Learned estimates of DFT results.

According to ML-DFT-HSE06, a fluorine-for-oxygen substitution (F_O) in Ge(SO3)2 (P21/c, monoclinic) (remark: further charges may be stable) has a (0/-1) thermodynamic transition level above the valence band edge of 4.28 eV.
At the ML-DFT-HSE06 level, Zr on O's site in C10H8Cl4O6Pb (C2/c) (remark: further charges may be stable) shows a (0/-1) thermodynamic transition level above the valence band edge of 3.47 eV.
At the ML-r2SCAN with HSE06 band edges level, a magnesium-for-aluminum substitution (Mg_Al) in rock-salt AlN (remark: further charges may be stable) shows a (0/-1) thermodynamic transition level above the valence band edge of 0.23 eV.
At the ML-r2SCAN with HSE06 band edges level, a chlorine-for-oxygen substitution (Cl_O) in BiFe2GaO6 (C2/c, monoclinic) (remark: further charges may be stable) shows a (0/-1) thermodynamic transition level above the valence band edge of 3.07 eV.
At the ML-DD-RSH-CAM level, a missing arsenic atom (v_As) in Be2Sn2As3Sb (C2, monoclinic) (remark: further charges may be stable) shows a (0/-1) thermodynamic transition level above the valence band edge of 0.53 eV.
At the ML-r2SCAN with HSE06 band edges level, an iron-for-bismuth substitution (Fe_Bi) in KBi2CuS4 (Cmc21, orthorhombic) (remark: further charges may be stable) shows a (0/-1) thermodynamic transition level above the valence band edge of 0.82 eV.
According to ML-r2SCAN with HSE06 band edges, an antimony-for-tellurium substitution (Sb_Te) in La3LuTe6 (Ia-3, cubic) (remark: further charges may be stable) has a (0/-1) thermodynamic transition level above the valence band edge of 0.59 eV.
According to ML-r2SCAN with HSE06 band edges, interstitial Zr in BaRaThZrO6 (P-1) (remark: further charges may be stable) has a (0/-1) thermodynamic transition level above the valence band edge of 4.75 eV.
According to ML-DFT-HSE06, B on Ge's site in CaGeF6 (Fmmm) (remark: further charges may be stable) has a (0/-1) thermodynamic transition level above the valence band edge of 2.47 eV.
At the ML-r2SCAN with HSE06 band edges level, Nb on U's site in K2UO4 (I4/mmm) (remark: further charges may be stable) shows a (0/-1) thermodynamic transition level above the valence band edge of 1.58 eV.
At the ML-r2SCAN with HSE06 band edges level, a ruthenium-for-nitrogen substitution (Ru_N) in ScGaN2 (Pmc21, orthorhombic) (remark: further charges may be stable) shows a (0/-1) thermodynamic transition level above the valence band edge of 2.23 eV.
According to ML-DD-RSH-CAM, a lithium-for-zinc substitution (Li_Zn) in Cd2ZnTe2Se (Cmc21, orthorhombic) (remark: further charges may be stable) has a (0/-1) thermodynamic transition level above the valence band edge of 0.06 eV.
At the ML-r2SCAN+rVV10 with HSE06 band edges level, a sulfur-for-arsenic substitution (S_As) in Ba3As14 (P21/c, monoclinic) (remark: further charges may be stable) shows a (0/-1) thermodynamic transition level above the valence band edge of 1.30 eV.
At the ML-DD-RSH-CAM level, a magnesium-for-lanthanum substitution (Mg_La) in LaScSe3 (C2/m, monoclinic) (remark: further charges may be stable) shows a (0/-1) thermodynamic transition level above the valence band edge of 0.04 eV.
According to ML-DD-RSH-CAM, Sr on Cu's site in SrCu2S2 (Fddd) (remark: further charges may be stable) has a (0/-1) thermodynamic transition level above the valence band edge of 2.70 eV.
According to ML-DD-RSH-CAM, an aluminum-for-zirconium substitution (Al_Zr) in Zr3O3N2 (Cm, monoclinic) (remark: further charges may be stable) has a (0/-1) thermodynamic transition level above the valence band edge of 0.94 eV.